Surrogate-model predictions

formula  symmetry  system  functional  remark  result
beta-Ga2O3  C2/m  first-neighbour pair formed by Be on the Ga sublattice and an interstitial Co atom  ML-HSE06  shallow levels aren't counted  ε(+1/0) referenced to the valence band edge 3.12 eV
wurtzite GaN  -  Y_Ga-N_i pair  surrogate HSE06  -  binding energy (attraction positive) for Y_Ga(0) + N_i(-1) → Y_Ga–N_i(-1) 0.52 eV
periclase (MgO)  -  In on the Mg sublattice with the Mg monovacancy as its nearest neighbour  estimated HSE06  shallow levels aren't counted  transition level above valence band (+2/+1) 0.02 eV
SiGe, ordered as zinc blende (the real alloy is random)  -  nearest-neighbour pair of a single Ge vacancy and Be at an interstitial site  ML-estimated HSE06  -  charge-conserving binding energy for v_Ge(-1) + Be_i(0) → v_Ge–Be_i(-1) 2.37 eV
HfZrO4  Pc  As at a site normally held by O and one Y atom in place of a host Zr atom on neighbouring sites, an ordered alloy  ML-HSE06  -  binding energy for As_O(+3) + Y_Zr(-1) → As_O–Y_Zr(+2) 0.71 eV
4H-SiC  -  N at a C site beside Au replacing a Si atom  ML-estimated HSE06  shallow levels aren't counted  transition level for -1/-2 relative to the VBM 2.34 eV
ZnTe  F-43m  substitutional C on the Te sublattice next to a Cl_Te substitution  ML-HSE06  -  binding energy, neutral complex from neutral partners 2.29 eV
rhombohedral LiTaO3  -  Ag_int carrying total charge 0  ML-estimated r2SCAN  -  migration barrier 1.17 eV
m-HfO2  -  extra N atom between lattice sites immediately neighbouring Sn substituting for Hf  ML-HSE06  shallow levels aren't counted  (-1/-3) level measured from the valence band maximum 3.67 eV
silicon  -  interstitial Nb atom with charge +2  surrogate r2SCAN  -  migration barrier 2.15 eV
2H-WSe2  -  Ga on the W site paired with a P atom occupying a Se site  ML-estimated HSE06  -  energy gain upon Ga_W(0) + P_Se(-1) → Ga_W–P_Se(-1) 0.29 eV
bulk hexagonal BN  -  W at a B site beside a N_B substitution  ML-estimated HSE06  -  binding energy at E_F = mid-gap 1.14 eV
wurtzite BeO  -  nearest-neighbor pair of chlorine on the oxygen site and carbon substituting for oxygen  ML-HSE06  shallow levels aren't counted  +5/+4 level, VBM-referenced 0.24 eV
TiN  Fm-3m  Te migration by the vacancy mechanism, rock-salt, on Ti's site, paired with a vacancy of Ti  surrogate r2SCAN  -  long-range migration barrier 4.17 eV
zinc-blende InP  -  Cr at an interstitial site with the V_P defect as its nearest neighbour  ML-estimated HSE06  shallow levels aren't counted  position of the 0/-1 level above the VBM 1.31 eV
β-Si3N4  -  vacancy-mediated C_N (V_N partner) [+2]  estimated r2SCAN  -  energy barrier for diffusion (excluding formation) 4.13 eV
sapphire (Al2O3)  -  first-neighbour pair formed by Cl at a site normally held by O and a single W atom replacing Al  estimated HSE06  shallow levels aren't counted  E(-1/-2) − E_VBM 7.31 eV
alpha-quartz SiO2  P3221  C on Si's site next to Nb on Si's site  ML-HSE06  -  binding energy for C_Si(0) + Nb_Si(-1) + e⁻ → C_Si–Nb_Si(-2) 1.61 eV
HfSiO4  I41/amd  migration of interstitial Ru, zircon-type, charge +3  surrogate r2SCAN  -  diffusion barrier 1.37 eV
zinc-blende GaP  F-43m  nearest-neighbour pair of O at an interstitial site and the C_Ga substitutional defect  ML-HSE06  -  complex binding energy for total charge +1 0.74 eV
YF3  Pnma  interstitial Cr diffusion, orthorhombic, charge +2  ML-estimated r2SCAN  -  energy barrier for diffusion (excluding formation) 1.43 eV
bixbyite Sc2O3  -  Cl_O-Zr_Sc complex  surrogate HSE06  shallow levels aren't counted  ε(+2/0) above the valence band maximum 4.65 eV
rutile SnO2  P42/mnm  1NN complex of a single Fe interstitial with Ga substituting for Sn  estimated HSE06  -  fixed-charge binding energy (q = +1) 1.5 eV
bixbyite Y2O3  -  C atom occupying an O site next to Ge in place of one Y atom  surrogate HSE06  -  binding energy (positive if they attract) (Fermi level at the conduction band's bottom) -0.22 eV